Values estimated by a neural network for real and hypothetical materials (not simulated directly):

According to ML-r2SCAN, quasi-harmonic to first order, cubic GaAl2 intermetallic in Fd-3m has an average linear CTE at 300 K (r2SCAN) of 21.5 10⁻⁶/K.
According to ML-r2SCAN meta-GGA, TaN in Fm-3m has an average linear thermal expansion coefficient at 300 K of 7.9 10⁻⁶/K.